Surrogate-model predictions

4H-SiC (P63mc), As on C's site next to Sn on Si's site; ML-estimated hybrid DFT (HSE06); binding energy E_b (positive means attraction) for As_C (q = +1) + Sn_Si (q = 0) ⇌ (As_C-Sn_Si) (q = +1): -0.35 eV
HfZrO4 (Pc), P on Hf's site next to Ta on Hf's site, an ordered alloy; ML-predicted hybrid DFT (HSE06); binding energy E_b (positive means attraction) for P_Hf (q = -3) + Ta_Hf (q = -1) ⇌ (P_Hf-Ta_Hf) (q = -4): 0.12 eV
monoclinic HfO2 (P2_1/c), complex formed by a vanadium interstitial defect and a Mn interstitial defect; ML-hybrid DFT (HSE06); binding energy E_b (positive means attraction) for Mn_i (q = -1) + vanadium_i (q = 0) ⇌ (Mn_i-vanadium_i) (q = -1): 0.69 eV
theta-Al2O3, Ta–N complex (Ta_Al–N_O); ML-hybrid DFT (HSE06); binding energy E_b (positive means attraction) for E_F at the CBM: 0.14 eV